Machine-learning estimates, not calculations

Hf0.5Zr0.5O2 in hafnia's polar orthorhombic form, with Hf and Zr in alternate (001) planes, Ag on Zr's site next to Be on Hf's site | ML-estimated HSE06 | binding energy (positive if they attract) (between neutral defects): 1.62 eV
InGaZnO4 in P2/m, I_O-Li_i complex, an ordered alloy | ML-HSE06 (remark: shallow levels aren't counted) | +3/+2 level relative to the VBM: 0.05 eV
ZrO2 in P42/nmc, interstitially diffusing Cr [+1], tetragonal | estimated HSE06 | hopping barrier for long-range diffusion: 2.06 eV
polar orthorhombic HfO2, complex of a W_Hf substitution and a Cr interstitial | surrogate HSE06 (remark: shallow levels aren't counted) | energy of the +4/+3 transition above the valence band top: 2.58 eV
B4 ZnO, Ga_Zn-Ge_Zn complex | ML-predicted HSE06 | binding energy for all-neutral constituents: -0.02 eV
zinc-blende InP, N interstitial and Te substituting for P on neighbouring sites | ML-estimated HSE06 | binding energy (positive if they attract) (Te_P(+1) + N_i(0) → Te_P–N_i(+1)): -0.05 eV
hafnon, HfSiO4, Ta on Hf's site next to interstitial H | ML-HSE06 | complex binding energy for total charge -1: 0.7 eV
silicon, S_Si-Fe_i complex | ML-estimated HSE06 (remark: shallow levels aren't counted) | +1/0 level relative to the VBM: 0.68 eV
zircon, ZrSiO4, B atom occupying a Zr site paired with a F atom at an interstitial site | estimated HSE06 | pair binding energy (B_Zr(-1) + F_i(0) → B_Zr–F_i(-1)): 1.2 eV
rutile SnO2 in P42/mnm, lanthanum on the tin site next to substitutional zinc on the tin sublattice | ML-predicted HSE06 | binding energy for all-neutral constituents: 1.41 eV
CoSi2 in Fm-3m, W hopping via vacancies, fluorite-type, on Si's site, paired with a vacancy of Si | surrogate r2SCAN | hopping barrier for long-range diffusion: 2.48 eV
θ-Al2O3 in C2/m, nearest-neighbor pair of a Fe_i interstitial and a N_O substitution | estimated HSE06 (remark: shallow levels aren't counted) | +2/+1 level, VBM-referenced: 1.75 eV
anatase TiO2, V_Ti-V_Ti pair | ML-estimated HSE06 | binding energy of the pair in charge state -8: -0.94 eV
cuprite Cu2O, La substituting for Cu adjacent to one Mo atom in place of a host Cu atom | ML-estimated HSE06 | neutral complex dissociation energy: 0.36 eV
beta-Ga2O3 in C2/m, nearest-neighbor pair of a manganese atom at an interstitial site and calcium substituting for gallium | surrogate HSE06 (remark: shallow levels aren't counted) | location of ε(+2/+1) above the valence band edge: 1.85 eV
SiGe, ordered as zinc blende (the real alloy is random), first-neighbour pair formed by C substituting for Ge and one Mn atom in an interstitial position | ML-HSE06 | binding energy of the pair in charge state +2: 0.17 eV
zinc-blende CdTe, tungsten in place of one cadmium atom next to a Li_i interstitial | ML-estimated HSE06 | binding energy at E_F = the conduction band's bottom: 0.15 eV
α-quartz SiO2, Cu on Si's site next to Mg on Si's site | ML-predicted HSE06 | binding energy (attraction positive) for Cu_Si(0) + Mg_Si(0) → Cu_Si–Mg_Si(0): 2.82 eV
alpha-Ge, Zn_Ge substitution beside As at a Ge site | ML-estimated HSE06 | equilibrium binding energy at the valence band's top: 0.87 eV
4H-SiC, complex of gold at a silicon site and phosphorus in place of one carbon atom | ML-HSE06 (remark: shallow levels aren't counted) | transition level for -1/-2 relative to the VBM: 2.39 eV
wurtzite BeO in P63mc, Na on Be's site next to Zn on Be's site | surrogate HSE06 | fixed-charge binding energy for Na_Be(-1) + Zn_Be(+1) → Na_Be–Zn_Be(0): 0.93 eV
cubic BN, Se at a site normally held by N and the Sr_B substitutional defect on neighbouring sites | ML-HSE06 | binding energy of the neutral pair: 5.22 eV
2H-MoS2 in P63/mmc, As at a site normally held by Mo with one Mo atom in place of a host S atom as its nearest neighbour | ML-predicted HSE06 | fixed-charge binding energy (q = 0): 1.25 eV
GeO2 in P42/mnm, interstitial Mn carrying total charge +2, rutile | surrogate r2SCAN | migration enthalpy: 0.49 eV
hexagonal La2O3 in P-3m1, W_La substitution beside substitutional Sr on the La sublattice | ML-HSE06 | binding energy (positive if they attract) (Sr_La(-1) + W_La(0) → Sr_La–W_La(-1)): 0.14 eV
rhombohedral perovskite LaAlO3, single Be interstitial next to F on the O sublattice | ML-HSE06 | binding energy (positive if they attract) (Fermi level at mid-gap): -0.26 eV
wurtzite AlN in P63mc, complex of Si substituting for Al and the C-on-Al substitution at nearest-neighbour separation | ML-HSE06 (remark: shallow levels aren't counted) | +1/0 level, VBM-referenced: 3.56 eV
garnet Y3Al5O12, +3 state of Sc_i | surrogate HSE06 | migration enthalpy: 1.13 eV
wurtzite GaN, nearest-neighbour pair of Ta occupying one Ga site and one F atom in place of a host N atom | ML-HSE06 | association energy for F_N(0) + Ta_Ga(0) → F_N–Ta_Ga(0): 0.97 eV
ZnTe in F-43m, nearest-neighbor pair of indium in place of one zinc atom and boron at a zinc site | ML-estimated HSE06 | energy released by the reaction B_Zn(-1) + In_Zn(+1) → B_Zn–In_Zn(0): 0.54 eV
tetragonal SrTiO3 in I4/mcm, nearest-neighbor pair of interstitial Li and a Si_Ti substitution | estimated HSE06 | binding energy (attraction positive) for Si_Ti(0) + Li_i(+1) → Si_Ti–Li_i(+1): 0.08 eV
fcc Al, Na substituting Al and migrating via a Al vacancy | ML-predicted r2SCAN | kinetic barrier to long-range diffusion: 0.92 eV